Machine-learning estimates, not calculations

ML-estimated r²SCAN+rVV10 gives K2S(111) (Fm-3m)/PbBr2(001) (Pnma) a W_sep of 0.45 J m⁻².

ML-estimated r²SCAN+rVV10 predicts that P63/mmc Co(0001) on I-42m Zr3GeO8(001) (remark: this method failed a lab check: work of separation) has a W_sep of 1.44 J m⁻².